Estimates, from a fitted model

# room-temperature ML-estimated melting temperature for TbKO₂
value = '2260 kelvin'

ML-estimated melting temperature of Ta₅Ge₃ at 300 K: 2516 K

Ca₂Mg(BO₃)₂ (ML-estimated melting point: 1484 K)

AsI₃O is described by an ML-estimated melting temperature of 602 kelvins.

Slide 4: HoMn3 at a glance
ML-estimated fusion temperature: 1527 K

Properties of germanium(II) chloride
ML-estimated melting point: 460 kelvins

It is well established that the ML-estimated T_m of Rb2Ni3 is 974 K.